Predictions of a model fitted to DFT for possibly hypothetical materials.

Calculations on Ag8Cd3Cr4MoTe8Se8 (#8) with ML-HSE06 yield an estimated band gap of 0.04 eV.

With ML-HSEsol, we obtain for Zn8Ge8Sb15S (#5) an estimated band gap of 0.00 eV.

Calculations on Na4Tl2Ni2BiBr15 (#43) with ML-HSE06 yield an estimated band gap of 1.48 eV.

With ML-G0W0 with spin-orbit coupling, we obtain for CuZnO2 (#65) an estimated band gap of 1.85 eV.

With ML-G0W0 with spin-orbit coupling, we obtain for MnSi2CN2 (#186) an estimated band gap of 3.10 eV.

Calculations on Sr3As2F (#15) with ML-HSE06 yield an estimated band gap of 1.64 eV.

With ML-HSE06, we obtain for Li2ScIO6 (C2) an estimated band gap of 4.55 eV.

With ML-HSE06 with spin-orbit coupling, we obtain for CaLaAgS3 (#12) an estimated band gap of 1.52 eV.

With ML-HSE06, we obtain for Tl4SeS2 (#63) an estimated band gap of 0.22 eV.

Calculations on Zr6TaRh5 (#71) with ML-HSE06 yield an estimated band gap of 0.00 eV.

Calculations on CrSnO2 (#194) with ML-HSE06 yield an estimated band gap of 0.00 eV.

With ML-DD-r2SCANH with spin-orbit coupling, we obtain for Sr(H2PO2)2 (C2/c) an estimated band gap of 9.44 eV.

Calculations on Sc3InO6 (#148) with ML-G0W0 with spin-orbit coupling yield an estimated band gap of 6.30 eV.

With ML-HSE06, we obtain for CuH7C8SI4Cl (P-1) an estimated band gap of 2.18 eV.

With ML-HSE06, we obtain for ZnAgAs (#216) an estimated band gap of 0.00 eV.

Calculations on InAc (#11) with ML-HSE06 yield an estimated band gap of 0.00 eV.

Calculations on Cs2I3O8(IO3) (P63) with ML-HSE06 yield an estimated band gap of 4.53 eV.

Calculations on Sc3ZnSb2Pd5Se2 (#123) with ML-HSE06 yield an estimated band gap of 0.00 eV.

With ML-G0W0 with spin-orbit coupling, we obtain for Zn2Ge3O8 (#212) an estimated band gap of 5.24 eV.

With ML-HSE06, we obtain for ZnSiAs2 (I-42d) an estimated band gap of 1.78 eV.

With ML-HSE06, we obtain for RbBa(CO3)F (#1) an estimated band gap of 5.95 eV.

Calculations on RbBaAsO4 (#7) with ML-HSE06 yield an estimated band gap of 5.86 eV.

With ML-HSE06, we obtain for CoIrNb4C6O6F26 (#1) an estimated band gap of 2.60 eV.

Calculations on Ba3Li3CdSb5 (#33) with ML-HSE06 yield an estimated band gap of 0.55 eV.

Calculations on RbBiCuTe3 (Cmcm) with ML-HSE06 yield an estimated band gap of 0.00 eV.

Calculations on K2Cu2SeS (#38) with ML-G0W0 with spin-orbit coupling yield an estimated band gap of 2.97 eV.

With ML-HSE06, we obtain for Rb2LiNd(BO3)2 (#57) (remark: 4f levels left out) an estimated band gap of 5.75 eV.

Calculations on C10H12N8S2Zn (#15) with an ML model of an optimally tuned hybrid yield an estimated band gap of 6.68 eV.

With ML-HSE06, we obtain for Li2CeBiSe4 (P2/m) an estimated band gap of 2.02 eV.

With ML-HSE06, we obtain for Eu6VO12 (#148) an estimated band gap of 0.06 eV.

Calculations on KY(TeO4)2 (#12) with ML-HSE06 yield an estimated band gap of 4.00 eV.

With ML-HSE06, we obtain for PdSi4P4 (#1) an estimated band gap of 0.32 eV.